A fitted model's guesses (not first-principles results):

## ZrRuO₄ (zirconium ruthenium oxide) (I4₁md)
ML-r2SCAN results
bulk elastic modulus: 227 GPa

## cubic Ir(100) on top of orthorhombic V₂B₃(010)
ML-r2SCAN+rVV10 results
remark: this method failed a lab check
work of separation W_sep: 6.06 J m-2

## TlYMo2O8 (P-3m1)
ML-r2SCAN results
E_form: -2.41 eV/atom

## CaNi₄Ge (calcium nickel germanide) (Cmmm)
ML-r2SCAN results
shear modulus μ: 67 GPa